Estimated by a model fitted to DFT

At the ML-predicted r2SCAN+rVV10 level, Fm-3m Ni(100) on R-3m PtTe(0001) shows a work of separation of 2.2 J/m2.

According to ML-predicted r2SCAN+rVV10, a P4/nmm ZrS(001)/Fm-3m LaTe(100) stack has a work of separation of 0.8 J/m2.

According to ML-predicted r2SCAN+rVV10, P6/mmm SrAg5(0001) on I4/mmm Rb2HgO2(001) (remark: this method failed a lab check: work of separation) has a work of separation of 0.3 J/m2.

According to ML-predicted r2SCAN+rVV10, a P4/mmm TiAl(001)/Pnma ZrPtGe(100) stack has a work of separation of 4.4 J/m2.